Estimated by a model fitted to DFT

[surrogate r2SCAN+rVV10] Mn5Si3-type Y₅Si₃(101̄0)/trigonal Ti₂O(0001) interface: work of separation per unit area = 3.29 J/m²
[surrogate r2SCAN+rVV10] Fm-3m Au(110) on Im-3m Fe(100): work of separation per unit area = 3.52 J/m²
[surrogate r2SCAN+rVV10] CsCl-type YbPd(111)/tetragonal HfSiS(001) interface: work of separation per unit area = 1.55 J/m²
[surrogate r2SCAN+rVV10] cubic DyH₂(111)/B2 HoRh(111) interface: work of separation per unit area = 2.08 J/m²
[surrogate r2SCAN+rVV10] orthorhombic Pt₃Ge₂(100)/trigonal Co₂AlSi₂(0001) interface: work of separation per unit area = 3.44 J/m²
[surrogate r2SCAN+rVV10] tetragonal Co₂B(110)/hexagonal TaSi₂(0001) interface: work of separation per unit area = 4.81 J/m²
[surrogate r2SCAN+rVV10] cubic AcH₂(110)/TiSi₂(001) (Fddd) interface: work of separation per unit area = 1.62 J/m²
[surrogate r2SCAN+rVV10] Mg(0001) coating on C(110) (diamond structure) (remark: this method failed its lab check): interface separation energy = 2.89 J/m²
[surrogate r2SCAN+rVV10] bcc Nb(111)/β-BaO₂H₂(001) interface (remark: this method failed a lab check: work of separation): work of separation per unit area = 1.58 J/m²
[surrogate r2SCAN+rVV10] Fm-3m Rh(100) on Fd-3m LaPt2(110): work of separation per unit area = 4.03 J/m²
[surrogate r2SCAN+rVV10] rhombohedral NdAlO₃(101̄1)/tetragonal MgF₂(101) interface: work of separation per unit area = 1.24 J/m²
[surrogate r2SCAN+rVV10] tetragonal Rb₂HgO₂(110)/scheelite CaWO₄(001) interface: work of separation per unit area = 0.48 J/m²
[surrogate r2SCAN+rVV10] I41/amd Mo2N(101) on P63/mmc CuAlO2(11-20) (remark: this method failed a lab check: work of separation): work of separation per unit area = 2.17 J/m²
[surrogate r2SCAN+rVV10] cubic SrHg(100)/spinel MgSc₂S₄(100) interface (remark: this method failed a lab check: work of separation): work of separation per unit area = 1.44 J/m²
[surrogate r2SCAN+rVV10] tetragonal ZrO₂(101)/trigonal BiPO₄(101̄0) interface: work of separation per unit area = 1.32 J/m²
[surrogate r2SCAN+rVV10] δ-Ni₂Si(001)/orthorhombic AgCuS(010) interface (remark: this method failed a lab check: work of separation): work of separation per unit area = 1.98 J/m²
[surrogate r2SCAN+rVV10] P4/mbm Mo3B2(100) on I41/amd ZrSiO4(110) (remark: this method failed a lab check: work of separation): work of separation per unit area = 1.41 J/m²
[surrogate r2SCAN+rVV10] hexagonal Ti(0001)/tetragonal CuGaSe₂(101) interface (remark: this method failed a lab check: work of separation): work of separation per unit area = 2.66 J/m²
[surrogate r2SCAN+rVV10] bcc Ta(111)/cubic CsAu(110) interface (remark: this method failed a lab check: work of separation): work of separation per unit area = 1.6 J/m²
[surrogate r2SCAN+rVV10] antifluorite Ir₂P(110)/tetragonal PbTiO₃(100) interface (remark: this method failed a lab check: work of separation): work of separation per unit area = 1.21 J/m²
[surrogate r2SCAN+rVV10] cubic LaPt₂(111)/CsCl-type YbIn(111) interface: work of separation per unit area = 2.54 J/m²
[surrogate r2SCAN+rVV10] P42/mnm MgSb2O6(001) on R-3c GaF3(10-14): work of separation per unit area = 1.81 J/m²
[surrogate r2SCAN+rVV10] cubic Cu₃Au(100)/cubic CsH(110) interface (remark: this method failed a lab check: work of separation): work of separation per unit area = 0.98 J/m²
[surrogate r2SCAN+rVV10] CrB-type TaB(010)/A15 Cr₃Si(111) interface: work of separation per unit area = 5.93 J/m²
[surrogate r2SCAN+rVV10] P63/mmc BN(0001) on P63/mmc BaAgP(11-20): work of separation per unit area = 0.4 J/m²
[surrogate r2SCAN+rVV10] β′-TaRu(101)/cubic BaZrO₃(100) interface (remark: this method failed a lab check: work of separation): work of separation per unit area = 2.55 J/m²
[surrogate r2SCAN+rVV10] bcc Li(110)/orthorhombic RuP₂(010) interface (remark: this method failed a lab check: work of separation): work of separation per unit area = 2.08 J/m²
[surrogate r2SCAN+rVV10] tetragonal TaP(001)/orthorhombic LiC(101) interface (remark: this method failed a lab check: work of separation): work of separation per unit area = 3.16 J/m²
[surrogate r2SCAN+rVV10] Pm-3m ThTe(111) on Pmmn Cu3Sn(100): work of separation per unit area = 2.24 J/m²
[surrogate r2SCAN+rVV10] α-Pt₂Si(101)/B20 PdGa(111) interface: work of separation per unit area = 3.15 J/m²
[surrogate r2SCAN+rVV10] 1T'-MoTe₂(001)/hexagonal Tm(101̄1) interface: work of separation per unit area = 2.25 J/m²
[surrogate r2SCAN+rVV10] orthorhombic K₂Se₃(100)/post-perovskite CaPtO₃(110) interface: work of separation per unit area = 1.23 J/m²